Estimates, from a fitted model

Columns: ML-estimated band gap [electron volts]; ML-estimated Debye temperature [K]; ML-estimated static dielectric constant; ML-estimated bulk modulus [gigapascals]
AsSiPt, 0.78, 370, 24, 160
scandium mercury oxide (Sc₂HgO₄), 3.61, 370, 15, 160
CdCsGd₀.₅Sm₀.₅Te₃, 1.92, 140, 12, 20
Cl₃La₃O₆Te, 3.98, 320, 15, 90
AlSi₀.₁P₀.₉, 2.13, 520, 11, 90
FeAs6Pt (Im-3), 0.35, 330, 25, 130
calcium europium oxide (CaEu₂O₄), 3.62, 380, 18, 120
Rb₄MnBr₅.₉₅Cl₀.₀₅, 4.98, 140, 5.8, 16
monoclinic silver barium lithium sulfide (Ag₃Ba₂LiS₅) (No. 12), 1.33, 220, 16, 46
rubidium europium iodide (Rb₃EuI₆), 2.05, 99, 6.0, 11
SrPrAlO4 (I4/mmm), 5.28, 530, 18, 150
In3Te11Ge2Ag5, 0.72, 160, 13, 35
potassium terbium oxide (KTbO₂), 5.42, 390, 12, 90
Bi2Te2.85S0.15, 0.20, 160, 120, 36
RbSbS2O8, 4.62, 250, 12, 23
KEuSeS, 1.62, 210, 10, 39
Sr₁.₄Ba₀.₆Mn₂CuAs₂O₂, 0.77, 270, 19, 65
Si0.8Zn0.2O2, 7.17, 550, 4.8, 90
K₀.₂Na₀.₈YTe₂O₆, 3.88, 290, 11, 41
europium copper tin oxide (EuCu₂SnO₄), 1.79, 310, 12, 100
orthorhombic lithium magnesium tin selenide (Li₂MgSnSe₄) (No. 33), 2.42, 230, 7.8, 34
H₆BaC₄S₆, 3.69, 210, 5.7, 13
gadolinium lanthanum chromium oxide (Gd₀.₇La₀.₃CrO₃), 3.07, 520, 23, 200
NaBr₀.₄Cl₀.₆, 7.40, 270, 6.1, 24